To the reader: each result here is what a machine-learned model estimates the named functional would give, not a calculation or measurement. Some random noise has been added.

Modelling Ca(111) on Al-terminated Ti$_2$AlC(0001) (211 MAX structure) with 1.0e15 atoms/cm² of boron between them (remark: not checked against measurements) with surrogate r2SCAN, one finds that the interfacial work of separation (both surfaces relaxed, impurity retained by the one that binds it more strongly) is 1.38 J/m2.
In surrogate r2SCAN, the relaxed work of adhesion associated with Pb(111) bonded to MoSi$_2$(001) (molybdenum disilicide structure) with 0.67 ML of fluorine in between (remark: not checked against measurements) is about 0.37 J/m2.
Based on surrogate r2SCAN, the work of separation (relaxed, with the impurity staying on whichever surface gives the lower energy) for Sn(100) on ZnWO$_4$(010) (wolframite structure) with oxygen impurities at 1.2e15 cm⁻² trapped beneath the film (remark: not checked against measurements) is estimated at 0.1 J/m2.
For the interface between Sb(0001) and MoO$_2$(010) (tugarinovite structure) containing 13.0 sulfur atoms per square nanometre (remark: this method has passed no lab check, and failed one on pairs that react), we find the surrogate r2SCAN+rVV10 work of separation after relaxation to be 0.4 J/m2.
Entry for the V(110)/YOF(0001) (rhombohedral oxyfluoride structure) stack with 1.4e15 atoms/cm² of sulfur between the layers (remark: this method failed a lab check: a work of adhesion's change between two substrates): surrogate r2SCAN+rVV10 relaxed work of separation (cost per unit area of detaching the film, with the impurity on the more favourable face) = 0.3 J/m2.
Our surrogate r2SCAN+rVV10 estimate of the relaxed adhesion energy (work per area to split the interface, minimized over which surface keeps the impurity) for CuPd(110) on GeO$_2$(110) (rutile structure) with oxygen at an areal density of 9.3 nm^-2 between them (remark: this method failed a lab check: a work of adhesion's change between two substrates) is 0.5 J/m2.
If surrogate r2SCAN+rVV10 is used for the Nb(110)/PtCoO$_2$(01$\bar{1}$2) (delafossite structure) junction incorporating a sheet density of 5.8e14 carbon atoms per cm² (remark: this method has passed no lab check, and failed one on pairs that react), the resulting film-substrate work of separation (including relaxation, with the impurity remaining on the surface where it is more stable) is 3.03 J/m2.
The value we adopt for the surrogate r2SCAN work of adhesion (energy per area to part the interface into relaxed surfaces, leaving the impurity where the energy is lower) of a layer of V(110) on a substrate of V-terminated V$_2$AlC(0001) (211 MAX structure) with nitrogen impurities at 7.8e14 cm⁻² sandwiched between them (remark: not checked against measurements) is 5.41 J/m2.
The surrogate r2SCAN value of the relaxed work of separation (cost per unit area of detaching the film, with the impurity on the more favourable face) for Cu(001) on ZrC(110) (rock salt structure) with titanium at 1/4 monolayer coverage between them (remark: not checked against measurements) is 2.9 J/m2.
Going by surrogate r2SCAN+rVV10, the relaxed work of separation for CuAu(101) deposited over carbon at a coverage of 0.45 ML on NaF(001) (rock salt structure) (remark: this method failed a lab check: a work of adhesion's change between two substrates) should be 0.39 J/m2.
For Mg(0001) on TiN(001) (rock salt structure) with 4.1e14 oxygen atoms per square centimetre where the two meet (remark: this method has passed no lab check, and failed one on pairs that react), the surrogate r2SCAN+rVV10 relaxed work of separation (cost per unit area of detaching the film, with the impurity on the more favourable face) is about 1.5 J/m2.
Checked the surrogate r2SCAN+rVV10 film-substrate work of separation (including relaxation, with the impurity remaining on the surface where it is more stable) for Ag(111) on Sr-terminated SrHfO$_3$(010) (orthorhombic perovskite structure) with carbon at an areal density of 4.0 nm^-2 between them (remark: this method failed a lab check: a work of adhesion's change between two substrates) and got 1.34 J/m2.
The surrogate r2SCAN functional places the relaxed interfacial work of separation for Nb(110) on BaO-terminated BaTiO$_3$(001) (cubic perovskite structure) with 1.4e15 atoms/cm² of oxygen trapped beneath the film (remark: not checked against measurements) at 0.6 J/m2.
With exchange and correlation described by surrogate r2SCAN, the work of separation after relaxation for Mo(110) on Nb$_2$O$_5$(111) (B-type pentoxide structure) with 5.0 atoms of oxygen per square nanometre trapped beneath the film (remark: not checked against measurements) is about 0.55 J/m2.
Property: relaxed separation energy per unit area; system: the Ta(110)/Al$_2$O$_3$(100) (β-gallia structure) boundary decorated with 3.1 atoms of titanium per square nanometre (remark: this method failed a lab check: a work of adhesion's change between two substrates); surrogate r2SCAN+rVV10 value: about 0.7 J/m2.
